Output of a DFT surrogate (not first-principles results).

- BaH₂(011)/GeSe(100) heterointerface: ML-r²SCAN+rVV10 with HSE06 band edges valence offset (film less substrate) -1.5 eV
- orthorhombic silver sesquioxide (Ag₂O₃) in Fdd2, #43, chlorine on the oxygen site: ML-r²SCAN with HSE06 band edges (remark: further charges may be stable) transition level above valence band (+1/0) 1.6 eV
- tetragonal MnP₂Sn in I-42d, #122, neutral phosphorus-site vacancy, P-rich: ML-r2SCAN formation energy 1.9 eV
- cubic CdSe(110)/Ge(100) heterointerface: ML-r²SCAN+rVV10 with HSE06 band edges valence offset (film less substrate) -1.4 eV